Task: estimate the ML-G0W0 with spin-orbit coupling result for trigonal NaLi3Sr2S4 (P3m1).
Answer: predicted bandgap energy 4.77 eV

Task: estimate the ML-DD-r2SCANH with spin-orbit coupling result for monoclinic Ag2PS3 (P21/c).
Answer: predicted bandgap energy 3.07 eV